Surrogate-model predictions

1. P4/nmm BaHfN2(001) on Fd-3m C(110): surrogate r²SCAN+rVV10 W_sep 1.1 J/m^2
2. film of cubic TaIr₃(100) on tetragonal YSi₂(103): surrogate r²SCAN+rVV10 W_sep 5.5 J/m^2
3. film of cubic BaMoO₃(100) on tetragonal MnAl(001): surrogate r²SCAN+rVV10 W_sep 3.7 J/m^2
4. film of cubic Pt(100) on tetragonal Ni₃P(110): surrogate r²SCAN+rVV10 W_sep 3.5 J/m^2
5. film of cubic HfRu(110) on tetragonal GeO₂(100): surrogate r²SCAN+rVV10 (remark: this method failed a lab check: work of separation) W_sep 2.5 J/m^2
6. film of orthorhombic YGe(010) on hexagonal Ti₂GaN(101̄0): surrogate r²SCAN+rVV10 W_sep 1.5 J/m^2
7. Im-3m Ir3Ge7(100) on I41/a SrZnF4(001): surrogate r²SCAN+rVV10 (remark: this method failed a lab check: work of separation) W_sep 0.5 J/m^2
8. Pt₃Sn(111) on top of FeSi-structured RhSi(001): surrogate r²SCAN+rVV10 (remark: this method has passed no lab check, and failed one on pairs that react) W_sep 2.8 J/m^2
9. film of monoclinic SrGa₄O₇(100) on monoclinic CaGa₄O₇(100): surrogate r²SCAN+rVV10 W_sep 2.8 J/m^2
10. film of tetragonal FePd(001) on orthorhombic Ti₆Ge₅(010): surrogate r²SCAN+rVV10 W_sep 4.2 J/m^2
11. film of tetragonal NbP(103) on rhombohedral RbNdS₂(101̄1): surrogate r²SCAN+rVV10 (remark: this method failed a lab check: work of separation) W_sep 0.5 J/m^2
12. Pm-3m BaMoO3(110) on Pm-3m NbRh3(110): surrogate r²SCAN+rVV10 W_sep 2.7 J/m^2